crystal & theory & remark & electron injection barrier [eV] \\
\hline
LaSb₅O₁₂(10-14) contacted by Ti(10-11) & ML-r2SCAN+rVV10 with HSE06 band edges & this method failed a lab check & 0.84 \\
Bi₂S₃(100) contacted by Ni₂Si(100) & ML-r2SCAN+rVV10 with HSE06 band edges & this method failed a lab check & 0.01 \\
AlGa₃N₄(010) [wurtzite (11-20)] contacted by Ta₂AlC(0001) & ML-r2SCAN+rVV10 with HSE06 band edges & this method failed a lab check & 1.00 \\
cubic La₂O₃(110) contacted by NbAs₂(20-1) & ML-r2SCAN+rVV10 with HSE06 band edges & this method failed a lab check & 2.31 \\
MgAl₂O₄(110) contacted by FePt(101) & ML-r2SCAN+rVV10 with HSE06 band edges & this method failed a lab check & 3.49 \\
P6/mmm LaCu2(10-10) on I-42d MgGeP2(110) & ML-r2SCAN+rVV10 with HSE06 band edges & this method failed a lab check & 0.76 \\
Pnma Ni2Si(100) on P-6m2 InSe(0001) & ML-r2SCAN+rVV10 with HSE06 band edges & this method failed a lab check & -0.02 \\
BaGeO₃(001) contacted by Al(110) & ML-r2SCAN+rVV10 with HSE06 band edges & this method failed a lab check & 0.31 \\